Machine-learning estimates, not calculations

According to ML-estimated r²SCAN+rVV10, cubic BeS(110) with a tetragonal Cs₂HgO₂(001) overlayer has a work of separation of 0.3 J/m². According to ML-estimated r²SCAN+rVV10, Sn(100) on ThO2(110) (fluorite structure) (remark: this method failed a lab check: a work of adhesion's change between two substrates) has a work of separation of 0.6 J/m². At the ML-estimated r²SCAN+rVV10 level, tetragonal MoSi₂(110) with a tetragonal FePt(101) overlayer shows a work of separation of 3.9 J/m². According to ML-estimated r²SCAN+rVV10, P63/mmc Lu(10-10) on P63mc AlN(10-10) (remark: this method failed a lab check: work of separation) has a work of separation of 2.6 J/m².